Please note that all values here are machine-learned estimates of the indicated method's results, not actual calculations or measurements. Some random noise has been added.

Estimated complex binding energy for neutral defects (> 0 is attractive) for the Na interstitial neighboring a Pd atom occupying a Ge lattice site in zinc-blende Si$_{0.5}$Ge$_{0.5}$ (F-43m, #216, compositionally ordered alloy) (estimated HSE06 hybrid DFT): 1.8 eV.
Property: neutral-interstitial binding energy; system: a cluster of two Se substituted next to a vacancy in diamond-cubic Ge (Fd-3m) after capturing copper at an interstitial site; estimated HSE06 hybrid DFT value: 2.8 eV.
Q: What is the estimated r2SCAN meta-GGA segregation energy (minimum dopant energy over interface sites minus its energy within the semiconductor) for an interstitial scandium atom at the interface that SiGe(110) forms with VIr₃ (remark: an idealized interface)? A: -2.2 eV.
For an interstitial palladium atom at the Bi/Si(111) interface (remark: an idealized interface), the estimated r2SCAN meta-GGA segregation energy (negative when the best interface site is more stable than a site inside the semiconductor) is -1.2 eV.
In the estimated r2SCAN meta-GGA description of NiAl(110) on Ni₂B(112) (CuAl2 structure) with chromium at a dose of 1.3e15 cm^-2 trapped beneath the film (remark: not checked against measurements), the work of adhesion (energy per area to part the interface into relaxed surfaces, leaving the impurity where the energy is lower) is 3.3 J/m².
